Estimates for ideal, clean interfaces

{"compound": "SiTe2(0001) on TiSi2(001) (Fddd)", "method": "ML-estimated r2SCAN+rVV10", "work of separation per unit area [J/m2]": 1.22}
{"compound": "I4/mmm MoSi2(001) on Im-3m Ta(110)", "method": "ML-estimated r2SCAN+rVV10", "work of separation per unit area [J/m2]": 4.75}
{"compound": "SrHBr(001) on SrMg2As2(10-11)", "method": "ML-estimated r2SCAN+rVV10", "work of separation per unit area [J/m2]": 0.33}
{"compound": "PrPt2(110) on Ti5Al2C3(0001)", "method": "ML-estimated r2SCAN+rVV10", "work of separation per unit area [J/m2]": 4.08}
{"compound": "NdPt2(110) on BiTaO4(010)", "method": "ML-estimated r2SCAN+rVV10", "remark": "this method failed a lab check: work of separation", "work of separation per unit area [J/m2]": 2.1}
{"compound": "Y-terminated YB2(11−21) (aluminium diboride structure)–Ce(111) interface", "method": "ML-estimated r2SCAN+rVV10", "remark": "this method has passed no lab check, and failed one on pairs that react", "interface separation energy [J/m2]": 1.94}
{"compound": "Cmcm TaB(001) on Im-3m W(110)", "method": "ML-estimated r2SCAN+rVV10", "work of separation per unit area [J/m2]": 5.54}
{"compound": "I4/mmm TiH2(112) on P-4m2 Si3Ge(112) [diamond structure (110)]", "method": "ML-estimated r2SCAN+rVV10", "remark": "this method failed a lab check: work of separation", "work of separation per unit area [J/m2]": 2.02}
{"compound": "Cmcm VB(010) on I4/mcm Cr5B3(112)", "method": "ML-estimated r2SCAN+rVV10", "work of separation per unit area [J/m2]": 5.28}
{"compound": "NiSi2(111) on CaF2(111)", "method": "ML-estimated r2SCAN+rVV10", "remark": "this method failed a lab check: work of separation", "work of separation per unit area [J/m2]": 0.37}
{"compound": "WSe2(0001) on CaIr2P2(0001)", "method": "ML-estimated r2SCAN+rVV10", "work of separation per unit area [J/m2]": 0.58}
{"compound": "SrHfO3(010) on NaInSe2(10-14)", "method": "ML-estimated r2SCAN+rVV10", "work of separation per unit area [J/m2]": 1.07}
{"compound": "Pd3Te2(110) on CaZn2P2(0001)", "method": "ML-estimated r2SCAN+rVV10", "remark": "this method failed a lab check: work of separation", "work of separation per unit area [J/m2]": 1.24}
{"compound": "TiPtSn(110) on Li3NbO4(110)", "method": "ML-estimated r2SCAN+rVV10", "work of separation per unit area [J/m2]": 1.13}
{"compound": "Ag2SO4(001) on SrGeTeO6(0001)", "method": "ML-estimated r2SCAN+rVV10", "work of separation per unit area [J/m2]": 0.61}
{"compound": "TiTc(111) on K(111)", "method": "ML-estimated r2SCAN+rVV10", "work of separation per unit area [J/m2]": 1.21}